Estimated by a model fitted to DFT

formula, theory, remark, interfacial work of separation [J/m²]
I4/m Ti5Te4(110) on R-3m Sr3V2O8(01-12), ML-r2SCAN+rVV10, this method failed a lab check: work of separation, 0.8
MoGe₂(001) grown on Co₂FeSi(110), ML-r2SCAN+rVV10, -, 3.7
Nd(0001) grown on CoSi₂(111), ML-r2SCAN+rVV10, -, 3.9
LaRh₂(100) grown on Hf₅Ge₃(101̄0), ML-r2SCAN+rVV10, -, 3.8
ScAlN₂(110) [wurtzite (10-10)] grown on GaPO₄(101̄2), ML-r2SCAN+rVV10, -, 2.1
Sc₂C(011̄1) grown on SrMoO₄(101), ML-r2SCAN+rVV10, this method failed a lab check: work of separation, 1.5
YScO₃(100) grown on Cu₂ZnGeS₄(001), ML-r2SCAN+rVV10, -, 0.7
Ti₂AlN(0001) grown on BaSi₂O₅(100), ML-r2SCAN+rVV10, this method failed a lab check: work of separation, 0.4
Pd₄Se(100) grown on BaCu₂O₂(100), ML-r2SCAN+rVV10, this method failed a lab check: work of separation, 1.8
monoclinic HfO₂(101̄) grown on LiZnN(100), ML-r2SCAN+rVV10, -, 1.9
ZnAl₂O₄(110) grown on Ga₂AsP(100) [zincblende (110)], ML-r2SCAN+rVV10, -, 1.2
Au(111) grown on CoSi₂(110), ML-r2SCAN+rVV10, -, 2.6
Cmcm TiSi2(021) on Fm-3m Pt(100), ML-r2SCAN+rVV10, -, 5
Ta(110) grown on IrSi(010), ML-r2SCAN+rVV10, -, 4.9
AlInN₂(100) [wurtzite (11-20)] grown on rhombohedral InSe(0001), ML-r2SCAN+rVV10, -, 0.4
Fe(110) grown on Co₂MnAl(111), ML-r2SCAN+rVV10, -, 5
Hf₃Ge(110) grown on WS₂(0001), ML-r2SCAN+rVV10, this method failed a lab check: work of separation, 2.3
Gd₂Ti₂O₇(100) grown on Y₃TaO₇(010), ML-r2SCAN+rVV10, -, 1.4
P63/mmc WS2(0001) on P21/c As2S3(010), ML-r2SCAN+rVV10, -, 0.3
Cu₃Sn(100) grown on Fe(110), ML-r2SCAN+rVV10, -, 3.5
Hf(0001) grown on Sr₂TiO₄(001), ML-r2SCAN+rVV10, this method failed a lab check: work of separation, 1.6
PtSn₂(110) grown on InGaP₂(112) [zincblende (110)], ML-r2SCAN+rVV10, this method failed a lab check: work of separation, 0.9
TiIr₃(100) grown on Ba₂PdF₆(100), ML-r2SCAN+rVV10, this method failed a lab check: work of separation, 1.7
YSb(100) grown on Pd₇Se₂(001), ML-r2SCAN+rVV10, -, 1.9
TbPO₄(110) grown on SrTe(100), ML-r2SCAN+rVV10, -, 0.5
Pm-3m YAg(110) on P-31m PbSb2O6(10-12), ML-r2SCAN+rVV10, this method failed a lab check: work of separation, 4
Ti₃AlN(110) grown on AlAs(110), ML-r2SCAN+rVV10, this method failed a lab check: work of separation, 2.9
MnO(100) grown on Ca₄Al₆O₁₃(100), ML-r2SCAN+rVV10, -, 1.3
AlTi₄N₃(0001) grown on NiAs(101̄1), ML-r2SCAN+rVV10, -, 4.5
Fm-3m HoTe(100) on P-42m AgIn5Se8(001), ML-r2SCAN+rVV10, this method failed a lab check: work of separation, 0.9
Cmcm ZrSi(010) on F-43m AlP(100), ML-r2SCAN+rVV10, this method failed a lab check: work of separation, 1.9
Pd(111) on brookite-structured TiO₂(110), ML-r2SCAN+rVV10, this method failed a lab check: a work of adhesion's change between two substrates, 1